{"formula": "Y3O4Br", "sg": "Cmcm", "case": "substitutional fluorine impurity at the oxygen site (F_O)", "xc": "ML-r2SCAN with HSE06 band edges", "remark": "further charges may be stable", "transition level above valence band (0/-1) [eV]": 5.65}
{"formula": "BiMgTi(PO4)3", "sg": "R3c", "case": "substitutional nitrogen impurity at the oxygen site (N_O)", "xc": "ML-HSE", "remark": "further charges may be stable", "transition level above valence band (0/-1) [eV]": 1.42}
{"formula": "MoSeS", "sg": "R3m", "case": "substitutional nitrogen impurity at the selenium site (N_Se)", "xc": "ML-r2SCAN+rVV10 with HSE06 band edges", "remark": "further charges may be stable", "transition level above valence band (0/-1) [eV]": 0.13}
{"formula": "Mg4Te3S", "sg": "Pmn2_1", "case": "substitutional ruthenium impurity at the magnesium site (Ru_Mg)", "xc": "ML-r2SCAN+rVV10 with HSE06 band edges", "remark": "further charges may be stable", "transition level above valence band (0/-1) [eV]": 2.27}